# Predictions of a model fitted to DFT for materials that may not exist

When ZrMgSi8 (space group No. 139) is calculated with ML-r²SCAN, the width of hyperbolic range is 0.00 eV.
When PtGaCa (space group No. 129) is calculated with ML-r²SCAN, the width of hyperbolic range is 0.00 eV.
We ran ML-r²SCAN on AlCuZn (space group No. 189) and found that its width of hyperbolic range is 0.00 eV.
We ran ML-r²SCAN on Mg4Ag2In (space group R-3m) and found that its width of hyperbolic range is 0.00 eV.
We ran ML-r²SCAN on SnTiLa (space group No. 62) and found that its width of hyperbolic range is 0.00 eV.
When Mn4Fe6Mo8C2N (space group P2/m) is calculated with ML-r²SCAN, the width of hyperbolic range is 0.00 eV.
When Co2RhV (space group No. 139) is calculated with ML-r²SCAN, the width of hyperbolic range is 0.00 eV.
We ran ML-r²SCAN on Sn3Pt2 (space group No. 164) and found that its width of hyperbolic range is 0.00 eV.